Estimates for ideal, clean interfaces

Formula; Functional; Remark; Work of separation [J/m²]
film of rhombohedral Ba3Nb2O8(01-12) on tetragonal CuGaS2(101); surrogate r²SCAN+rVV10; -; 0.9
Fm-3m NbC(100) on P4mm PbTiO3(100); surrogate r²SCAN+rVV10; this method failed a lab check: work of separation; 1.4
film of tetragonal BaTiO3(210) on cubic Li2Se(110); surrogate r²SCAN+rVV10; -; 0.9
film of trigonal ZrTe2(0001) on cubic AuZn(111); surrogate r²SCAN+rVV10; -; 0.8